Properties predicted by machine learning (not first-principles results)

When Ti18C3Se4S2(001) (space group C2/m) is calculated with an ML model of the study of adsorption in HSE06+D4 (starting from r2SCAN's structures), the N adsorption energy (HSE06+D4) is -3.37 eV.
We ran ML-r²SCAN on Pd2Cu9Au (space group P4/mmm) and found that its estimated band gap is 0.00 eV.
We ran ML-r2SCAN+U on Fe2MnGaO6(20-1) (space group C2/m) (from the bulk band edges) and found that its VBM depth below vacuum is 6.28 eV.
When monolayer MoSSe (Se side down) on V(100) is calculated with ML-r2SCAN+rVV10, the unrelaxed separation energy per unit area is 3.16 J m⁻².
We ran an ML model of the study of a defect (r2SCAN, against HSE06's band edges) on substitutional As (As_Si) in silicon (Si) (space group Cmcm) (remark: further charges may be stable) and found that its formation energy of the defect with the Fermi level at mid-gap, under growth conditions that favour it is 0.36 eV.
We ran ML-r²SCAN on CdBeGeSiAsP3 (space group P1) and found that its r2SCAN-calculated ε_inf is 10.3.
We ran ML-r2SCAN with HSE06's shift on 70.6SiO2-22.5HfO2-7Li2O glass (mol%) (remark: a learned potential made the glass; this method failed a lab check) and found that its estimated E_g (Tauc) is 6.38 eV.
When amorphous Zr76Ge17Ta7 oxide is calculated with ML-r2SCAN+rVV10 (remark: a learned potential made the glass), the dens. is 5.53 g/cm^3.
We ran ML-r2SCAN+rVV10 with HSE06 band edges on Fm-3m HfB12(110) on F-43m YNiSb(110) (remark: this method failed a lab check) and found that its barrier height Φ_Bn is 0.21 eV.
When NaBeH3 (space group C2/m) is calculated with ML-HSE06, the estimated band gap is 5.65 eV.
When NiHf2O6 (space group Pbcn) is calculated with ML-r2SCAN+U, the incompressibility is 199 GPa.
When TiFe2Cr (space group F-43m) is calculated with ML-r²SCAN, the estimated band gap is 0.00 eV.